Learned estimates of DFT results for real and hypothetical materials (not simulated directly)

We ran ML-r2SCAN+U on Ba2CuO3 (#71) (at 300 K) and found that its isotopically pure lattice thermal conductivity is 5.7 W/(m·K).
When wurtz-stannite Ag2CdGeS4 (at 300 K) is calculated with ML-DFT-r2SCAN, the isotopically pure lattice thermal conductivity is 0.73 W/(m·K).
When HfCrFeS4 (#121) (at 300 K) is calculated with ML-DFT-r2SCAN, the isotopically pure lattice thermal conductivity is 3.5 W/(m·K).
When RbGeIO6 (#182) (at 300 K) is calculated with ML-DFT-r2SCAN, the isotopically pure lattice thermal conductivity is 7.0 W/(m·K).
When LuAgTe2 (#10) (at 300 K) is calculated with ML-DFT-r2SCAN, the isotopically pure lattice thermal conductivity is 0.85 W/(m·K).
When Rb4Sr3LiTiOsO10 (#2) (at 300 K) is calculated with ML-DFT-r2SCAN, the isotopically pure lattice thermal conductivity is 1.71 W/(m·K).
When La2ScRhO6 (#14) (at 300 K) is calculated with ML-DFT-r2SCAN, the isotopically pure lattice thermal conductivity is 5.1 W/(m·K).
When Ba3Ra3Nd2Ti4O17 (#2) (at 300 K) is calculated with ML-DFT-r2SCAN, the isotopically pure lattice thermal conductivity is 1.46 W/(m·K).
When YRhO3 (#160) (temperature: 300) is calculated with ML-DFT-r2SCAN, the average lattice thermal conductivity κ_L at 300 K without isotope scattering (Boltzmann transport equation, r2SCAN) is 18.4 W/(m·K).
We ran ML-DFT-r2SCAN on Dy2TaNbO8 (#13) (at 300 K) and found that its isotopically pure lattice thermal conductivity is 3.7 W/(m·K).
We ran ML-DFT-r2SCAN on Na4MgGa2Ge2Se9 (#2) and found that its average lattice thermal conductivity κ_L at 300 K without isotope scattering (Boltzmann transport equation, r2SCAN) is 0.74 W/(m·K).
We ran ML-DFT-r2SCAN on Si2B2O7 (#164) (at 300 K) and found that its isotopically pure lattice thermal conductivity is 19.9 W/(m·K).
When Ag2CdSiSe4 (#31) is calculated with ML-r2SCAN+rVV10, the average lattice thermal conductivity κ_L at 300 K without isotope scattering (Boltzmann transport equation, r2SCAN) is 0.49 W/(m·K).
We ran ML-DFT-r2SCAN on magnesium indium oxide (#227) (at 300 K) and found that its isotopically pure lattice thermal conductivity is 23.6 W/(m·K).
When In4GeAs2Se (#82) (temperature: 300) is calculated with ML-DFT-r2SCAN, the average lattice thermal conductivity κ_L at 300 K without isotope scattering (Boltzmann transport equation, r2SCAN) is 9.2 W/(m·K).
When Ni3As4O8 (#187) (at 300 K) is calculated with ML-r2SCAN+U, the isotopically pure lattice thermal conductivity is 5.4 W/(m·K).